Estimates, from a fitted model

For each compound: ML-estimated hardness [HV]; ML-estimated modulus of compression [GPa]; ML-estimated Debye characteristic temperature [K]; ML-estimated total thermal conductivity [W/(m K)]
CoFeB4 | 1400 247 753 21.9
rhodium monoboride (RhB) | 1400 264 517 40.0
CoGe6 | 410 94 331 17.9
HfMoTaVZr | 500 145 250 16.2
Zr2.66PtPd4B2 | 707 180 261 8.3
MgSiN1.9As0.1Yb0.02O0.03 | 1500 169 791 12.3
HfNbO2 | 1100 212 429 18.8
GdCu2.94Ag0.06S3 | 260 77 278 0.92
La2TaHoO7 | 778 137 411 1.10
Ca3Te2F14 | 220 32.1 269 1.11
TiFe4Ge3 | 800 176 440 3.93
ErPt3B2 | 1000 215 295 17.0
Dy4MgPd | 240 55 188 1.19
Rb0.94Cs0.06GaSe3 | 130 18.2 163 0.68
Si2Sn | 664 74 387 35.3
Pd5MgP | 380 150 301 43.4
SmPSrO5 | 566 111 439 1.94
MgSi2Yb2 | 526 74 293 5.8
hexagonal Ge3Ir10 (P63/m) | 788 301 273 6.7
CeLu | 57 31.1 140 10.6
Fe7W | 724 178 432 16.5
HfCu5Se2 | 290 96 251 7.9
Mn3.81Ge0.19 | 695 132 428 4.89
EuAu2 | 180 68 156 24.5